Surrogate-model predictions

formula  symmetry  case  method  result
crystalline InGaZnO4, with Ga and Zn ordered in rows  -  extra, interstitial H atom beside a Mg atom occupying a Ga site  ML-HSE06  binding energy in the neutral charge state 3.2 eV
monoclinic ZrO2  P21/c  single Sc atom replacing Zr directly beside an extra C atom between lattice sites  estimated HSE06  pair binding energy for a Fermi level at the host's own trapped hole's level 0.89 eV
alpha-Al2O3  R-3c  Li_Al-O_i pair  ML-estimated HSE06  charge-neutral pair binding energy 2.15 eV
orthorhombic Si2N2O  -  nearest-neighbor pair of a F_i interstitial and substitutional O on the N sublattice  estimated HSE06  binding energy (positive if they attract) (O_N(+1) + F_i(-1) → O_N–F_i(0)) 2.33 eV